These calculated values have been blurred a little, so none is exact

When a pair made of a carbon atom occupying a gallium lattice site and a carbon atom occupying a gallium lattice site (C_{Ga}–C_{Ga}) in hexagonal gallium nitride is calculated with approximate hybrid DFT (HSE06), the acceptor level (−/0) above E_v is 2.97 eV.
We ran approximate hybrid DFT (HSE06) on a pair made of a nitrogen atom occupying an oxygen lattice site and a carbon atom occupying a silicon lattice site (N_{O}–C_{Si}) in quartz (silica) [P3_221] (remark: C_Si–N_O(+2) has rearranged away from the named sites; the host may rearrange around C_Si–N_O(+1)) and found that its double donor level (+/2+) above E_v is 1.06 eV.
We ran approximate hybrid DFT (HSE06) on a missing tungsten atom (V_{W}) in tungstenite (tungsten disulfide) [P6_3/mmc] and found that its acceptor level (−/0) above E_v is -0.83 eV.
When a pair made of a strontium atom occupying a zirconium lattice site and a silicon atom occupying a zirconium lattice site (Sr_{Zr}–Si_{Zr}) in m-zirconia is calculated with approximate hybrid DFT (HSE06) (remark: the host may rearrange around Si_Zr–Sr_Zr(0); the host may rearrange around Sr_Zr(0)), the association energy for neutral pair from neutral constituents (energy released on pairing) is 1.42 eV.
We ran approximate hybrid DFT (HSE06) on a pair made of a missing sulfur atom and a silver atom occupying a zinc lattice site (V_{S}–Ag_{Zn}) in zinc-blende ZnS and found that its association energy for E_F at the VBM (energy released on pairing) is 0.2 eV.
When Na on Ca's site next to O on F's site in CaF2 [Fm-3m] is calculated with approximate hybrid DFT (HSE06), the association energy for Na_{Ca}⁻ + O_{F}⁰ -> (Na_{Ca}–O_{F})⁻ (energy released on pairing) is -0.09 eV.
We ran approximate DFT (r2SCAN) on phosphorus diffusing interstitially in corundum alumina (charge state -1) and found that its energy barrier for three-dimensional migration is 0.97 eV.
When F migration by the vacancy mechanism in SnO [P4/nmm] (tetragonal, on O's site, paired with a vacancy of O, charge +1) is calculated with approximate hybrid DFT (HSE06), the E_m in the (0 0 1) plane is 1.79 eV.
When a pair made of a hydrogen interstitial and a boron atom occupying a silicon lattice site (H_{i}–B_{Si}) in 4H-silicon carbide [P6_3mc] is calculated with approximate hybrid DFT (HSE06), the acceptor level (−/0) above E_v is 3.53 eV.
We ran approximate hybrid DFT (HSE06) on a pair made of a hydrogen interstitial and a missing oxygen atom (H_{i}–V_{O}) in zirconium silicate (ZrSiO4) [I4_1/amd] (remark: the atom fills the vacancy) and found that its transition level (−/+) above E_v is 5.05 eV.
When a pair made of a strontium atom occupying a hafnium lattice site and a fluorine atom occupying an oxygen lattice site (Sr_{Hf}–F_{O}) in hafnium oxide (HfO2) [Pca2_1] is calculated with approximate hybrid DFT (HSE06) (remark: the host may rearrange around F_O–Sr_Hf(+2); the host may rearrange around F_O–Sr_Hf(+1)), the double donor level (+/2+) above E_v is 0.94 eV.
When a pair made of a carbon atom occupying a nitrogen lattice site and a boron antisite on the nitrogen site (C_{N}–B_{N}) in h-boron nitride is calculated with approximate hybrid DFT (HSE06), the donor level (0/+) above E_v is 2.2 eV.
When S on C's site next to a vacancy of C in C [Fd-3m] is calculated with approximate hybrid DFT (HSE06), the association energy for S_{C}⁺ + V_{C}⁻ -> (S_{C}–V_{C})⁰ (energy released on pairing) is 9.23 eV.
When Cu on Zn's site next to interstitial H in wurtzite ZnO [P63mc] is calculated with approximate hybrid DFT (HSE06), the donor level (0/+) above E_v is 1.83 eV.
We ran approximate hybrid DFT (HSE06) on a pair made of a missing nitrogen atom and an oxygen antisite on the nitrogen site (V_{N}–O_{N}) in sinoite (disilicon dinitride oxide) (remark: v_N can rearrange into a lower defect) and found that its association energy for O_{N}⁺ + V_{N}⁻ -> (O_{N}–V_{N})⁰ (energy released on pairing) is 2.12 eV.
When a pair made of an aluminum atom occupying a germanium lattice site and an aluminum atom occupying a germanium lattice site (Al_{Ge}–Al_{Ge}) in α-quartz germanium dioxide is calculated with approximate hybrid DFT (HSE06), the double acceptor level (2−/−) above E_v is 2.99 eV.
When a pair made of a tin atom occupying a gallium lattice site and a gallium antisite on the arsenic site (Sn_{Ga}–Ga_{As}) in zinc-blende gallium arsenide is calculated with approximate hybrid DFT (HSE06) (remark: Ga_As–Sn_Ga(0) can rearrange into a lower defect), the association energy for neutral pair from neutral constituents (energy released on pairing) is 1.58 eV.
When Ge on Si's site in beta-Si3N4 [P63/m] is calculated with approximate hybrid DFT (HSE06), the transition level (2−/0) above E_v is 4.51 eV.
We ran approximate hybrid DFT (HSE06) on a pair made of a sulfur atom occupying an oxygen lattice site and a nitrogen atom occupying an oxygen lattice site (S_{O}–N_{O}) in beta-gallium oxide [C2/m] and found that its association energy for N_{O}⁺ + S_{O}⁰ -> (N_{O}–S_{O})⁺ (energy released on pairing) is 1.84 eV.
When a pair made of a missing zirconium atom and a tantalum atom occupying a hafnium lattice site (V_{Zr}–Ta_{Hf}) in ordered Hf0.5Zr0.5O2 [Pc] (ordered arrangement of the alloy atoms) is calculated with approximate hybrid DFT (HSE06) (remark: Ta_Hf–v_Zr can rearrange into a lower defect; v_Zr can rearrange into a lower defect), the association energy for Ta_{Hf}⁰ + V_{Zr}⁴⁻ -> (Ta_{Hf}–V_{Zr})⁴⁻ (energy released on pairing) is 0.38 eV.
We ran approximate hybrid DFT (HSE06) on a pair made of an oxygen interstitial and a selenium substitutional (O_{i}–Se_{Si}) in diamond cubic silicon and found that its association energy for E_F at midgap (energy released on pairing) is 0.33 eV.
When Ni migration by the interstitial mechanism in LiTaO3 [R3c] (rhombohedral, charge 0) is calculated with approximate DFT (r2SCAN), the E_m in the (0 0 1) plane is 1.36 eV.
When a pair made of a tin atom occupying an indium lattice site and a beryllium atom occupying a gallium lattice site (Sn_{In}–Be_{Ga}) in CuAu-I ordered In0.5Ga0.5As (ordered arrangement of the alloy atoms) is calculated with approximate hybrid DFT (HSE06) (remark: Be_Ga–Sn_In(0) can rearrange into a lower defect), the association energy for Be_{Ga}⁻ + Sn_{In}⁺ -> (Be_{Ga}–Sn_{In})⁰ (energy released on pairing) is 0.33 eV.
When a pair made of a silicon atom occupying an indium lattice site and a fluorine atom occupying an oxygen lattice site (Si_{In}–F_{O}) in cubic indium oxide is calculated with approximate hybrid DFT (HSE06), the association energy for neutral pair from neutral constituents (energy released on pairing) is 0.35 eV.
We ran approximate hybrid DFT (HSE06) on indium diffusing interstitially in hexagonal lanthanum oxide (charge state +1) and found that its E_m in the (0 0 1) plane is 0.82 eV.
When Hf on Y's site next to Zr on Y's site in cubic Y2O3 [Ia-3] is calculated with approximate hybrid DFT (HSE06) (remark: at or just beyond a band edge in HSE06), the double acceptor level (2−/−) above E_v is 6.3 eV.
When a pair made of a missing phosphorus atom and a nitrogen atom occupying a phosphorus lattice site (V_{P}–N_{P}) in cubic indium phosphide [F-43m] is calculated with approximate hybrid DFT (HSE06), the transition level (−/+) above E_v is 1.07 eV.
When a pair made of a zinc atom occupying an aluminum lattice site and a lithium atom occupying an aluminum lattice site (Zn_{Al}–Li_{Al}) in wurtzite aluminum nitride is calculated with approximate hybrid DFT (HSE06), the association energy for Li_{Al}²⁻ + Zn_{Al}⁻ -> (Li_{Al}–Zn_{Al})³⁻ (energy released on pairing) is -1.29 eV.
We ran approximate hybrid DFT (HSE06) on a pair made of a silicon atom occupying an aluminum lattice site and an oxygen atom occupying an arsenic lattice site (Si_{Al}–O_{As}) in zinc-blende aluminum arsenide [F-43m] and found that its donor level (0/+) above E_v is 1.16 eV.
We ran approximate hybrid DFT (HSE06) on F on O's site next to F on O's site in HfSiO4 [I41/amd] (remark: the host may rearrange around F_O–F_O(-2); the host may rearrange around F_O(-1)) and found that its association energy for F_{O}⁻ + F_{O}⁻ -> (F_{O}–F_{O})²⁻ (energy released on pairing) is -0.31 eV.
We ran approximate hybrid DFT (HSE06) on Cl on O's site next to interstitial H in Cu2O [Pn-3m] and found that its double donor level (+/2+) above E_v is -0.05 eV.
When a pair made of a hydrogen interstitial and a silicon atom occupying a scandium lattice site (H_{i}–Si_{Sc}) in cubic scandium oxide is calculated with approximate hybrid DFT (HSE06), the transition level (2−/0) above E_v is 5.37 eV.